These notes report only estimates from a machine-learned model of what the named methods would give, not calculations or measurements. Some random noise has been added.

Q: What is the ML-HSE pairing energy (neutral defects, > 0 is attractive) for the (V_Ga + Nb_Ga) complex in zinc-blende GaSb? A: 0.7 eV.
The ML-HSE result for the pairing energy for neutral defects (isolated defects minus complex) of Ca on Ge's site next to Sc on Ge's site in zinc-blende SiGe (F-43m, an ordered alloy) is about 2.5 eV.
Estimated segregation energy for an interface between a-La0.6Al0.4O1.5 and Ge(100) containing a substitutional nitrogen atom (remark: an idealized interface; a learned potential made the glass) (ML-r²SCAN): about -1.02 eV.
According to ML-HSE, the E_bind (> 0 is attractive) for neutral defects for a complex of an O substitutional on N and a H substitutional on N in wurtzite gallium nitride (No. 186) equals about 1.6 eV.
Modelling H on Ge's site next to interstitial Cl in diamond-cubic Ge (Fd-3m) with ML-HSE, one finds that the complex binding energy (isolated defects minus complex) for neutral defects is 2.0 eV.
The ML-HSE number for the Eb for neutral defects (positive if bound) of Bi on O's site next to interstitial Ru in tetragonal SrTiO3 (I4/mcm) is 2.79 eV.
With exchange and correlation described by ML-HSE, the pairing energy (neutral defects, positive if bound) for the O self-interstitial paired with Mn replacing Ce in fluorite CeO2 is 1.7 eV.
The entry for an interface between a-Al2O3 and Si(100) containing the tantalum interstitial (remark: an idealized interface; a learned potential made the glass) records the ML-r²SCAN segregation energy per dopant atom as -0.5 eV.
Within ML-HSE, the binding energy E<sub>b</sub> for neutral defects (energy released on pairing) for F on As's site next to interstitial N in zinc-blende GaAs (F-43m) comes to 3.0 eV.
